Estimated by a model fitted to DFT

We ran ML-HSE06 on magnesium on the hafnium site adjacent to a manganese interstitial (Mg_Hf–Mn_i) in polar orthorhombic hafnia (Pca21, orthorhombic) and found that its association energy for Mg_Hf^{2-} + Mn_i^{0} ⇌ (Mg_Hf-Mn_i)^{2-} (energy released on pairing) is 0.48 eV.
We ran estimated HSE06 on substitutional gallium adjacent to substitutional phosphorus (Ga_Si–P_Si) in diamond cubic silicon (Fd-3m, cubic) and found that its association energy for n-type limit, EF = Ec (energy released on pairing) is 0.78 eV.
We ran ML-predicted HSE06 on strontium on the silicon site adjacent to zirconium on the silicon site (Sr_Si–Zr_Si) in quartz (silicon dioxide) (P3221, trigonal) and found that its association energy for n-type limit, EF = Ec (energy released on pairing) is -0.18 eV.
We ran ML-estimated HSE06 on the tellurium–vacancy pair (Te_C–V_C) in cubic diamond (carbon) and found that its association energy for Te_C^{0} + V_C^{-} ⇌ (Te_C-V_C)^{-} (energy released on pairing) is 10.73 eV.